Predictions of a model fitted to DFT for materials that may not exist (not first-principles results)

Calculations on the (11-1) face of Mn2O(AsO3) in P21/c with ML-r2SCAN+U yield a γ_surf of 0.61 J/m2.